Estimated by a model fitted to DFT

ML-estimated r²SCAN+rVV10 predicts that the YGe(001)/Ti5Si3(10-10) interface has a work of interfacial separation of 2.41 J/m².
ML-estimated r²SCAN+rVV10 predicts that the Rb2Se(111)/YOF(0001) interface has a work of interfacial separation of 0.17 J/m².
ML-estimated r²SCAN+rVV10 predicts that the MnS(100)/ZnSiN2(010) interface has a work of interfacial separation of 1.85 J/m².
ML-estimated r²SCAN+rVV10 gives Cmc21 MoP2(010) on P63/mmc Tc(10-11) a work of interfacial separation of 4.14 J/m².
ML-estimated r²SCAN+rVV10 predicts that the YH2(111)/Pm(0001) interface has a work of interfacial separation of 1.81 J/m².
ML-estimated r²SCAN+rVV10 gives the ZrH2(101)/Ta6S(100) interface a work of interfacial separation of 2.56 J/m².
ML-estimated r²SCAN+rVV10 gives the CoB(110)/Zr(0001) interface a work of interfacial separation of 4.8 J/m².
ML-estimated r²SCAN+rVV10 predicts that the KCl(100)/GaO2H(100) interface has a work of interfacial separation of 0.41 J/m².
ML-estimated r²SCAN+rVV10 gives Pm-3m AuZn(100) on Pm-3n V3Sn(100) a work of interfacial separation of 3 J/m².
ML-estimated r²SCAN+rVV10 predicts that the ZnO(10-10)/tetragonal ZrO2(101) interface has a work of interfacial separation of 1.37 J/m².
ML-estimated r²SCAN+rVV10 predicts that the ThCu2P2(10-11)/RbI(110) interface has a work of interfacial separation of 0.53 J/m².
ML-estimated r²SCAN+rVV10 predicts that the MnPt(001)/Nb4AlC3(0001) interface has a work of interfacial separation of 4.41 J/m².
ML-estimated r²SCAN+rVV10 gives Ba(110) on LiNbO3(11−20) (lithium niobate structure) (remark: this method failed a lab check: a work of adhesion's change between two substrates) a work of separation (WoS) of 1.48 J/m².
ML-estimated r²SCAN+rVV10 gives the Ba(110)–N-terminated ε-TaN-type TaN(11−21) interface (remark: this method has passed no lab check, and failed one on pairs that react) a work of separation (WoS) of 2.26 J/m².
ML-estimated r²SCAN+rVV10 gives I-42d CuInS2(110) on Fm-3m PbTe(110) a work of interfacial separation of 0.53 J/m².
ML-estimated r²SCAN+rVV10 predicts that AgMg(110) on PdCoO2(01−12) (delafossite structure) (remark: this method has passed no lab check, and failed one on pairs that react) has a work of separation (WoS) of 2.05 J/m².
ML-estimated r²SCAN+rVV10 predicts that the Al(110)/CsPbF3(110) interface (remark: this method failed a lab check: work of separation) has a work of interfacial separation of 0.84 J/m².
ML-estimated r²SCAN+rVV10 predicts that the LiPb(11-20)/Ag2O(100) interface (remark: this method failed a lab check: work of separation) has a work of interfacial separation of 2.01 J/m².
ML-estimated r²SCAN+rVV10 predicts that the RuAl(110)–Y2SiO5(001) interface (remark: this method failed a lab check: a work of adhesion's change between two substrates) has a work of separation (WoS) of 1.15 J/m².
ML-estimated r²SCAN+rVV10 gives the orthorhombic SrZrO3(001)/Li2AgSb(110) interface a work of interfacial separation of 0.97 J/m².
ML-estimated r²SCAN+rVV10 predicts that the Ti(0001)/CuInTe2(001) interface (remark: this method failed a lab check: work of separation) has a work of interfacial separation of 2.46 J/m².
ML-estimated r²SCAN+rVV10 gives the Yb(111)/CeO2(111) interface (remark: this method failed a lab check: work of separation) a work of interfacial separation of 2.26 J/m².
ML-estimated r²SCAN+rVV10 predicts that the LaCu2(10-11)/CaAg(010) interface has a work of interfacial separation of 1.36 J/m².
ML-estimated r²SCAN+rVV10 gives the Ir2Si(010)/Sr3BiN(110) interface (remark: this method failed a lab check: work of separation) a work of interfacial separation of 1.46 J/m².